These calculated values have been blurred a little, so none is exact.

The shift of the electron barrier for B substituting for Si in plane 3 (site 2, 4 Si neighbors) at the a-Ti0.50Si0.50/Si interface, sample 26, according to approximate HSE06 (VASP, unrelaxed, k points: 2), is 0.4 eV.
Based on approximate r²SCAN, the lowest energy found relative to the nearest pair (charge 0, 4.52 Å apart) for the Sr–vacancy complex (Sr_Hf–V_O) in monoclinic hafnium dioxide (P21/c, no. 14) is estimated at about 1.22 eV.
With approximate PBE0, the transition level above valence band (+1/0) for the F–N complex (F_O–N_O) in rutile stannic oxide (P42/mnm, no. 136) is about 2.00 eV.
Within approximate LDA (VASP, on a learned potential's structure), the segregation energy per defect for a (20-23) grain boundary in ruthenium with interstitial oxygen at both site 1 and site 3 comes to -1.76 eV.
According to approximate r²SCAN+rVV10 with HSE06 band edges, the electron barrier from the lower sheet into the upper for a CaFI/Mg(OH)2 heterobilayer equals about -0.7 eV.
With exchange and correlation described by approximate HSE, the top of the highest hop in which the guest moves for Si migration by the vacancy mechanism in InP (F-43m, zinc-blende, on In's site, paired with a vacancy of In, charge -2) is about 3.27 eV.
If approximate r²SCAN+rVV10 with HSE06 band edges is used for a Bi2Te2Se/MoS2 heterobilayer, the resulting electron barrier from the lower sheet into the upper is -1.02 eV.
In this work, the binding energy (positive if they attract) (between neutral defects) for interstitial O next to interstitial O in diamond cubic Si (Fd-3m) at the approximate HSE level is 0.72 eV.
